Rough figures, taken from calculations and perturbed at random

[approximate HSE06] α-Al2O3, nearest-neighbor pair of the Al vacancy and a Zn atom occupying an Al site (remark: Zn_Al–v_Al(+1) can rearrange into a lower defect; Zn_Al–v_Al(0) can rearrange into a lower defect; Zn_Al–v_Al can rearrange into a lower defect): +1/0 ionization level above the VBM = 1.2 eV
[approximate HSE06] HfO2 in Pca21, substitutional La on the Hf site and Zr on the Hf sublattice side by side (remark: the host may rearrange around La_Hf–Zr_Hf(+1); the host may rearrange around La_Hf–Zr_Hf(+2)): +2/+1 charge-state transition energy above the VBM = 0.38 eV